# ML estimates for known or invented materials

ML-HSE06 hybrid DFT run on K2LiFe(CN)6 (Fm-3m) finished: electronic dielectric constant = 2.37
ML-r²SCAN and r²SCAN+rVV10 run on triclinic C₂H₃KN₈O₂ (P1̄, triclinic) finished: electronic dielectric constant = 2.76
ML-r²SCAN and r²SCAN+rVV10 run on orthorhombic BaBeTe₂ (Pmn2₁, orthorhombic) finished: electronic dielectric constant = 6.54
ML-r2SCAN meta-GGA run on orthorhombic Ag₃VSe₂S₂ (Cmm2, orthorhombic) finished: electronic contribution to the dielectric constant from r2SCAN = 5.67
ML-r²SCAN and r²SCAN+rVV10 run on SnO2Se2Cl8 (C2/c) finished: electronic dielectric constant = 3.43
ML-r2SCAN meta-GGA run on orthorhombic AgCd₂GaS₄ (Pmn2₁, orthorhombic) finished: electronic contribution to the dielectric constant from r2SCAN = 5.70
ML-r2SCAN meta-GGA run on cubic Mg₈AlGe₈As₉P₈ (Pa3̄, cubic) finished: electronic contribution to the dielectric constant from r2SCAN = 9.7
ML-HSE06 hybrid DFT run on tetragonal Ca₃SnTe₄ (P4/mmm, tetragonal) finished: electronic dielectric constant = 11.8